Estimated by a model fitted to DFT

crystal, symmetry, system, method, remark, result
4H-SiC, P63mc, nearest-neighbor pair of Ti at a Si site and S on the Si site, ML-HSE06, shallow levels aren't counted, CBM-referenced depth of ε(0/-1) 0.24 eV
corundum (Al2O3), -, complex of magnesium at an aluminum site and interstitial carbon, ML-predicted HSE06, shallow levels aren't counted, ε(+3/+1) referenced to the valence band edge 2.66 eV
2H-MoS2, -, complex of As in place of one S atom and Ti at a Mo site, estimated HSE06, -, energy gain upon As_S(0) + Ti_Mo(-1) → As_S–Ti_Mo(-1) 0.34 eV
wurtzite AlN, -, substitutional zirconium on the aluminum sublattice beside tin in place of one aluminum atom, ML-HSE06, shallow levels aren't counted, -1/-2 charge-state transition energy above the VBM 5.36 eV
cubic Y2O3, Ia-3, N_O-W_Y complex, ML-estimated HSE06, -, pair binding energy (N_O(0) + W_Y(+2) → N_O–W_Y(+2)) 2.01 eV
diamond, -, As atom occupying a C site next to a Co atom at an interstitial site, surrogate HSE06, shallow levels aren't counted, transition level above valence band (0/-1) 5.23 eV
zinc-blende InP, -, nearest-neighbour pair of C on the In sublattice and substitutional As on the In site, ML-estimated HSE06, -, pair binding energy at total charge +1 0.65 eV
zinc-blende GaAs, -, "Si_As bound to a nearest-neighbour As vacancy, q = 0", ML-HSE06, -, migration energy 2.59 eV
HfO2, Pca21, Ba_Hf substitution next to Lu on the Hf site, ML-estimated HSE06, -, binding energy (positive if they attract) (between neutral defects) 0.54 eV
monoclinic ZrO2, P21/c, Cu at an interstitial site as a nearest neighbour of an extra K atom between lattice sites, surrogate HSE06, -, binding energy (positive if they attract) (between neutral defects) 1.2 eV
zinc-blende AlAs, -, +1 state of Ru interstitial, surrogate r2SCAN, -, long-range migration barrier 0.98 eV
anatase TiO2, I41/amd, I_O substitutional defect paired with one Sc atom in place of a host Ti atom at nearest-neighbour distance, ML-predicted HSE06, -, energy gain upon I_O(+3) + Sc_Ti(-1) → I_O–Sc_Ti(+2) 0.51 eV
NiSi, -, "F(i), orthorhombic", ML-r2SCAN, -, migration barrier 0.54 eV
"crystalline InGaZnO4, with Ga and Zn ordered in rows", -, Be in place of one In atom next to substitutional Re on the Zn sublattice, surrogate HSE06, -, defect-pair binding energy for Be_In(-1) + Re_Zn(+4) → Be_In–Re_Zn(+3) 1.43 eV
HfZrO4, Pc, "nitrogen at an oxygen site beside beryllium substituting for hafnium, an ordered alloy", ML-HSE06, -, binding energy (positive if they attract) (Be_Hf(0) + N_O(+3) → Be_Hf–N_O(+3)) 4.66 eV
gallium(III) phosphide, -, "vanadium hopping between interstitial positions, net charge 0", estimated DFT (r2SCAN), -, migration barrier 1.15 eV
wurtzite ZnO, -, Br_O–V_O complex in the +3 charge state, ML-estimated HSE06, -, activation energy for migration 1.67 eV
germanium, -, diffusing F interstitials carrying total charge +1, ML-estimated r2SCAN, -, hopping barrier for long-range diffusion 1.26 eV
TaN, P-6m2, "Ge_N with a neighbouring V_N, WC-type", ML-predicted r2SCAN, -, migration energy 5.15 eV
wurtzite GaN, -, 1NN complex of Cl at a site normally held by N with one C atom in an interstitial position, surrogate HSE06, shallow levels aren't counted, "+1/0 level, VBM-referenced 2.75 eV"
β-Ga2O3, -, Se at a site normally held by O in the first coordination shell of Fe substituting for Ga, surrogate HSE06, -, complex binding energy for total charge +4 0.21 eV
bixbyite In2O3, -, Se in place of one O atom next to Te at an O site, estimated HSE06, shallow levels aren't counted, transition level above valence band (+4/+2) 0.84 eV
rhombohedral LaAlO3, R-3c, As_La-W_La complex, surrogate HSE06, -, "energy lowering upon pairing, As_La(-2) + W_La(+1) → As_La–W_La(-1) 1.23 eV"
BAs, F-43m, "migration of interstitial selenium, zinc-blende, charge +2", ML-estimated HSE06, -, migration barrier 2.02 eV